These calculated values have been blurred a little, so none is exact

approximate HSE06 run on BN (space group F-43m), C on N's site next to a vacancy of N (remark: C_N–v_N can rearrange into a lower defect) finished: +1/0 thermodynamic level (from VBM) = 1.52 eV